Rough figures, taken from calculations and perturbed at random.

When SrF2(110) [Fm-3m] with a HfZrO4(101) [P-1] [baddeleyite (-101)] overlayer is treated with approximate r2SCAN+rVV10 with HSE06 band edges, the conduction band offset Ec(film) − Ec(substrate) is about -0.61 eV.
Next is In2Si2O7(010) [C2/m] with a PtO2(110) [Pnnm] overlayer, where approximate r2SCAN+rVV10 with HSE06 band edges puts the conduction band offset Ec(film) − Ec(substrate) at about -1.78 eV.
According to approximate r2SCAN+rVV10 with HSE06 band edges, the conduction band offset Ec(film) − Ec(substrate) for Ca2PI(0001) [R-3m] with an Al4C3(0001) [R-3m] overlayer equals 1.55 eV.
Next is Ba3GeO(010) [Pnma] with a MgTe(11-20) [P63mc] overlayer, where approximate r2SCAN+rVV10 with HSE06 band edges puts the conduction band offset Ec(film) − Ec(substrate) at about -0.08 eV.
The approximate r2SCAN+rVV10 with HSE06 band edges number for the conduction band offset Ec(film) − Ec(substrate) of CaH2(001) [Pnma] with a 4H SiC(0001)A overlayer is about 0.5 eV.
Going by approximate r2SCAN+rVV10 with HSE06 band edges, the conduction band offset Ec(film) − Ec(substrate) for YNbO4(010) [C2/c] with an AlInN2(010) [Pmc21] [wurtzite (10-10)] overlayer should be about -0.29 eV.
Property: conduction band offset Ec(film) − Ec(substrate); system: SnO2(100) [P42/mnm] with a MgSe(100) [Fm-3m] overlayer; approximate r2SCAN+rVV10 with HSE06 band edges value: 2.30 eV.
With approximate r2SCAN+rVV10 with HSE06 band edges, the conduction band offset Ec(film) − Ec(substrate) for HfO2(001) [Pbca] with a BaSe(100) [Fm-3m] overlayer is -0.11 eV.
When LaYO3(100) [Pnma] with a Dy2O3(110) [Ia-3] overlayer (remark: 4f levels left out) is treated with approximate r2SCAN+rVV10 with HSE06 band edges, the conduction band offset Ec(film) − Ec(substrate) is about -0.73 eV.
[approximate r2SCAN+rVV10 with HSE06 band edges] The conduction band offset Ec(film) − Ec(substrate) for Ba2ZnN2(001) [I4/mmm] with a LaCuOSe(102) [P4/nmm] overlayer is 1.39 eV.
If you need the conduction band offset Ec(film) − Ec(substrate) for ScF3(100) [Pm-3m] with a CaS(100) [Fm-3m] overlayer, approximate r2SCAN+rVV10 with HSE06 band edges gives -0.9 eV.
Approximate r2SCAN+rVV10 with HSE06 band edges | C2/m MgMoO4(010) on Cmcm Al2TiO5(010) | conduction band offset Ec(film) − Ec(substrate) | about 0.97 eV
Evaluating the conduction band offset Ec(film) − Ec(substrate) for Pnma SrHfO3(010) on P4/nmm PbBrF(001) with approximate r2SCAN+rVV10 with HSE06 band edges gives about 4.6 eV.
The conduction band offset Ec(film) − Ec(substrate) for Ba2ZnSb2(010) [Ibam] with a Ca3SnO(110) [Pm-3m] overlayer, according to approximate r2SCAN+rVV10 with HSE06 band edges, is 0.6 eV.
When MgSiN2(100) [Pna21] with a RbLuSe2(10-11) [R-3m] overlayer is treated with approximate r2SCAN+rVV10 with HSE06 band edges, the conduction band offset Ec(film) − Ec(substrate) is -2.00 eV.
The short answer is that the approximate r2SCAN+rVV10 with HSE06 band edges conduction band offset Ec(film) − Ec(substrate) for P-3m1 Sm2O2S(0001) on Pnma SrZnO2(001) (remark: 4f levels left out) is 0.54 eV.
